Approximate values from a learned model for materials that may not exist.

crystal & symmetry & functional & result \\
\hline
monoclinic barium tungsten oxide (Ba$_{7}$W$_{4}$O$_{19}$) & C2/m, #12 & ML-HSE06 & estimated least direct gap 4.26 eV \\
trigonal C$_{6}$GeK$_{2}$N$_{6}$ & P$\bar{3}$1m, #162 & ML-HSE06 & reflectance below the gap 0.0401 \\
tetragonal TiCu$_{2}$Sn$_{2}$ intermetallic & P4/nmm, #129 & ML-r2SCAN & resistivity times mean free path along worst axis 61 ×10⁻¹⁶ Ω m² \\
monoclinic Pd$_{6}$AuHg intermetallic & C2/m, #12 & ML-r2SCAN & absorption of a small sphere in water (700 to 1350 nm) 4.08 μm²/μm³ \\